compound	symmetry	system	theory	remark	(+/0) defect level above the top of the valence band [eV]
ordered Zn₀.₇₅Hg₀.₂₅S	P4̄3m	S_{Hg}	ML-r²SCAN with HSE06 band edges	further charges may be stable	0.68
GdBiFe2O6	Pmn21	Bi on Gd's site	ML-r²SCAN with HSE06 band edges	further charges may be stable	0.73
Na2NiIrO4	I-4	V on Ir's site	ML-HSE06	further charges may be stable	0.70
titanium dioxide	Pbcn	Cl_{O}	ML-HSE06	further charges may be stable	3.77